Estimated by a model fitted to DFT

Calculations on cobalt diffusing interstitially in 3C-SiC [F-43m] (q=+2) with estimated HSE06 yield a migration barrier of 2.49 eV.